# Predictions of a model fitted to DFT for known or invented materials

We ran ML-DFT-r2SCAN on tetragonal In$_{5}$RhAu$_{4}$ [P4/mmm] and found that its bulk modulus is 104 GPa.

When the AlAs$_{1-x}$Sb$_{x}$ (x = 0.875)–InP heterointerface, coherently strained to (001)-oriented Al$_{0.6875}$Ga$_{0.3125}$P is calculated with ML-HSE06 + spin-orbit coupling (remark: this method failed a lab check), the hole barrier from the first layer into the second is 0.94 eV.

We ran ML-r2SCAN+rVV10 on Y6In3AsSe2 [C2/m] and found that its plasma frequency is 2.80 eV.

When triclinic Sc$_{3}$Ni$_{2}$B$_{5}$Ir$_{5}$ [P1] is calculated with ML-DFT-r2SCAN, the formation energy is -0.74 eV/atom.

When orthorhombic CsGd$_{3}$HgPoTe$_{3}$S$_{2}$ [Cmcm] is calculated with ML-r2SCAN+rVV10, the electron effective mass is 0.53 m_e.

We ran ML-r2SCAN+rVV10 on amorphous Ta69Ni31 oxide (remark: a learned potential made the glass) and found that its formation energy is -2.79 eV/atom.

When V$_{Zn}^{0}$ in rhombohedral ZnCN$_{2}$ [R$\bar{3}$m] (Zn-rich) is calculated with ML-DFT-r2SCAN, the formation energy is 3.65 eV.

We ran ML-DFT-r2SCAN on amorphous Cr$_{39}$Si$_{61}$ (at.%, 2.280 g/cm3) (remark: a learned potential made the glass) and found that its static dielectric constant is 17.8.

When Sn$_{0.8}$In$_{0.2}$O$_{1.9}$ on top of GaN is calculated with ML-r2SCAN with hybrid band edges (remark: a learned potential made the glass; this method failed a lab check), the electron barrier is -1.25 eV.

When the interface between CrIr and SiO$_{2}$ is calculated with ML-DFT-r2SCAN (remark: a learned potential made the glass), the unrelaxed work of separation is 1.14 J/m².

We ran ML-DFT-r2SCAN on tetragonal ZrZn$_{5}$Fe$_{4}$ [P4/mmm] and found that its shear modulus is 50 GPa.

When the (310) surface plane of tetragonal Be$_{2}$SiON$_{2}$ [I4/m] is calculated with ML-DFT-r2SCAN, the ionization potential is 5.83 eV.

When the In$_{0.125}$Al$_{0.8125}$Ga$_{0.0625}$N–AlN heterointerface, coherently strained to (0001)-oriented GaN is calculated with ML-HSE06 + spin-orbit coupling (remark: this method failed a lab check), the hole barrier from the first layer into the second is 0.06 eV.

We ran ML-DFT-r2SCAN on orthorhombic Ca$_{4}$Pt$_{3}$Cu [Pmm2] and found that its formation energy is -0.79 eV/atom.

When orthorhombic Er$_{6}$Ni$_{2}$Pd [Immm] is calculated with ML-DFT-r2SCAN, the formation energy is -0.44 eV/atom.

When an amorphous SiO$_{2}$/HfO$_{2}$ stack with an oxide layer whose cations are 50% niobium and 50% terbium is calculated with ML-DFT-r2SCAN (remark: a learned potential made the glass; this method failed a lab check; the HfO2 is largely crystalline), the threshold shift is -0.189 V.

When Co$_{2}$Si on an InAs (001) substrate is calculated with ML-r2SCAN with HSE06 band edges (remark: this method failed a lab check), the electron barrier is -0.36 eV.

We ran ML-r2SCAN with HSE06 band edges on YZn on a 6H-SiC (0001) substrate (remark: this method failed a lab check) and found that its electron barrier is 1.00 eV.

When tetragonal Cu$_{3}$MnSc$_{8}$S$_{16}$ [P$\bar{4}$2$_{1}$c] is calculated with ML-DFT-r2SCAN, the shear modulus is 29.2 GPa.

We ran ML-HSE06 + spin-orbit coupling on Al0.5Ga0.5As/AlAs0.6875P0.3125 on In0.75Ga0.25As(110) (remark: this method failed a lab check) and found that its electron barrier from the first layer into the second is 0.09 eV.

When V$_{Rh}^{0}$ in tetragonal MgRh$_{5}$Sb [P4/mmm] (Rh-rich) is calculated with ML-DFT-r2SCAN, the formation energy is 0.87 eV.

When Hg in Cu at 850 K is calculated with ML-DFT-r2SCAN, the free energy of segregation to grain boundaries is -0.51 eV.

We ran ML-r2SCAN with HSE06's shift on amorphous Ge$_{31}$Te$_{26}$Se$_{43}$ (at.%) (remark: a learned potential made the glass; this method failed a lab check) and found that its estimated Tauc gap is 1.00 eV.

We ran ML-DFT-r2SCAN on monoclinic FrSbO$_{3}$ [C2] (at 300 kelvin) and found that its isotopically pure lattice thermal conductivity is 1.44 W/(m K).